Estimated by a model fitted to DFT

Within ML-HSE06, a vacant O site next to a Mn_i interstitial in monoclinic HfO2 (remark: shallow levels aren't counted) is found to have a E(+3/+2) − E_VBM of 2.77 eV.
A chlorine substitutional on silicon neighboring a vanadium substitutional on silicon in 4H-silicon carbide (P6₃mc) was studied in ML-predicted HSE (remark: shallow levels aren't counted), where its (1+/0) thermodynamic transition level above the valence band edge equals 1.75 eV.